compound  space group  system  theory  remark  result
MnHPO4·H2O  P21  -  ML-DFT-HSE06  -  estimated VBM–CBM gap 5.41 eV
CaCu6Sn6  Immm  (011) surface  ML-DFT-r2SCAN  -  workfunction 4.23 eV
Bi4 Mg3 O1  #166  -  ML-DFT-r2SCAN  -  electrical resistivity at 300 K 50 μΩ·cm
amorphous Hf48Sb25Te27  -  -  ML-r2SCAN+rVV10  a learned potential made the glass  modulus of elasticity in tension 62 GPa
Cr1 La1 Lu1 N4  #11  -  ML-DFT-r2SCAN  -  CBM effective mass 1.48 m_e
Al14 Ta3 Ti32 Zr9  #143  -  ML-DFT-r2SCAN  -  modulus of rigidity (G) 62 GPa
Co1 O4 Pt3(001) surface  #139  -  ML-DFT-r2SCAN  -  surface energy per unit area 1.29 J/m²
amorphous Mo69P31 oxide  -  -  ML-r2SCAN with HSE06's shift  a learned potential made the glass; this method failed a lab check  estimated E$_g$ (Tauc) 3.90 eV
Ba3 Cu1 In2  #47  -  ML-DFT-r2SCAN  -  estimated VBM–CBM gap 0.00 eV
Gd1 Pt2 Sn10  #97  -  ML-DFT-r2SCAN  -  E$_{form}$ -0.27 eV per atom
As  #194  isolated Si impurity  ML-DFT-r2SCAN  -  solution enthalpy referenced to the pure solute element 0.37 eV
Ca5 Fe4 Mg1 O40 Ti14  #2  -  ML-r2SCAN+U  -  E$_{form}$ -3.12 eV per atom
As3 Ge2 Sb1 Se7 W1(100) surface  #90  from the bulk band edges  ML-DFT-HSE06  -  IP 5.22 eV
Br3 Eu1 K1  #62  -  ML-r2SCAN+rVV10  -  CBM effective mass 0.43 m_e
amorphous Si57Al27B16 oxide  -  -  ML-r2SCAN with HSE06's shift  a learned potential made the glass; this method failed a lab check  estimated E$_g$ (Tauc) 6.93 eV
junction between Mg$_{0.3125}$Hg$_{0.6875}$Se and InAs (substrate: GaSb(001))  -  -  ML-HSE06 + SOC  this method failed a lab check  ΔE$_c$ (InAs relative to Hg$_{0.6875}$Mg$_{0.3125}$Se) 0.07 eV